Fe5N (iron nitride) [C2/c] was studied in ML-DFT-r2SCAN, where its resistivity at 300 K equals 44 μΩ cm.
Within ML-DFT-r2SCAN, ZrSc6Ni2Se6 (zirconium scandium nickel selenide) [C2/m] is found to have a resistivity at 300 K of 94 μΩ cm.
Within ML-DFT-r2SCAN, AuTaSe (gold tantalum selenide) [Pnma] is found to have a resistivity at 300 K of 75 μΩ cm.
Within ML-DFT-PBEsol, the V-Ga-Ag-Pt compound V3GaAg3Pt [I-4m2] is found to have a resistivity at 300 K of 45 μΩ cm.